Estimates, from a fitted model

For each compound: ML-estimated volume per atom [Å³]; ML-estimated thermal conductivity k [W/(cm K)]; ML-estimated Young modulus [GPa]
Br2SiN4F2 is 20.8, 0.0161, 12
KY₂Sn₂Se₂O₅ is 18.26, 0.0243, 90
La₃Sc₂Al₃O₁₂ (lanthanum scandium aluminum oxide) is 12.67, 0.0357, 200
CuH₃C₅SSeCl is 14.44, 0.0197, 22
Si₃SnH₆I₃NO is 21.5, 0.0117, 15
LaIn₂GaRu₂ intermetallic is 20.2, 0.112, 140
HS₂IF₂Cl₄ is 23.7, 0.0094, 11
SnS₂Cl₆F₂ (P2₁/c) is 26.3, 0.0081, 13
LiZr is 20.9, 0.228, 53
Ba₀.₈₈La₀.₁₂SnO₃ (barium lanthanum tin oxide) is 14.17, 0.0430, 220
Rb₃Na₂B₂As₃O₁₃ is 14.82, 0.0171, 60
RbGdMo₂O₈ (rubidium gadolinium molybdenum oxide) is 16.10, 0.0242, 56
RbTaB₂O₆ is 13.60, 0.0296, 90
Ca₃SiF₂O₄ is 12.96, 0.0258, 120
SrAg₂SnSe₄ (strontium silver tin selenide) is 26.5, 0.00494, 37
Na₄Mo₅H₄Se₂S₂₃ is 21.5, 0.0130, 26